Learned estimates of DFT results (not calculations)

ML-DFT (r2SCAN) gives RhAs/c-BN(110) a specific interface energy γ_i of 3.70 J m-2. ML-r2SCAN+D3 predicts that amorphous As7Si3Se83S7 (remark: a learned potential made the glass) has a formation energy of 0.03 eV/atom. ML-DFT (r2SCAN) predicts that the barium calcium chromium oxide Ba9Ca17CrO27 (Cm, monoclinic) has a CBM effective mass of 2.35 mₑ. ML-r2SCAN+rVV10 with HSE06 band edges predicts that 1L-PdSe2 contacted by Mg(0001) (remark: this method failed a lab check) has a Schottky barrier height for electrons of 0.91 eV. ML-r2SCAN+rVV10 with HSE06 band edges predicts that a trigonal HfSe2(0001)/tetragonal BaTiO3(110) heterostructure has a valence band offset E_v(HfSe2) − E_v(BaTiO3) of 1.02 eV. ML-r2SCAN+rVV10 with HSE06 band edges predicts that a Li_Zn center in silver zinc gallium selenide AgZn2GaSe4 (I-42m, tetragonal) (remark: further charges may be stable) has a (0/-1) level relative to the valence band maximum of 0.09 eV. ML-r2SCAN+rVV10 predicts that amorphous Ge50Se27Sb23 (remark: a learned potential made the glass) has a formation energy of 0.02 eV/atom. ML-DFT (r2SCAN) predicts that amorphous Al2O3–Y2O3–SiO2–Ga2O3 (43.7 mol% Al2O3, 16 mol% Y2O3, 31.9 mol% SiO2, 8.4 mol% Ga2O3) (remark: a learned potential made the glass) has a total dielectric constant (electronic + ionic) of 9.5. ML-r2SCAN+rVV10 predicts that a cubic ZnTe(110)/triclinic HfZrO4(001) [baddeleyite (001)] stack (remark: this method failed a lab check) has a work of separation of 0.52 J m-2. ML-r2SCAN with HSE06 band edges predicts that a V_B center in BP4 (P-1, triclinic) (in the growth that favours it most) (remark: further charges may be stable) has a formation energy ΔE_f with the Fermi level at the center of the bandgap of 1.62 eV. ML-DFT (r2SCAN) gives Fr2NbO3F (I4mm, tetragonal) a CBM effective mass of 0.57 mₑ. ML-DFT (r2SCAN) predicts that a dilute Mn solute in Sr (Im-3m) has an enthalpy of solution from the pure element of 0.94 eV. ML-hybrid DFT (HSE06) gives LaTa3W3MoS14 (P-6, hexagonal) a predicted E_gap of 1.61 eV. ML-DFT (r2SCAN) gives RuGa/ZnSe(110) a specific interface energy γ_i of 0.96 J m-2. ML-r2SCAN+rVV10 predicts that the interface between Os(0001) and V-terminated SrVO3(001) (remark: this method failed a lab check) has a work of separation of 2.25 J m-2. ML-r2SCAN+rVV10 with HSE06 band edges predicts that a tetragonal Pd4S(001)/orthorhombic Sr2Ge(001) Schottky contact (remark: this method failed a lab check) has a Schottky barrier height for electrons of 0.61 eV.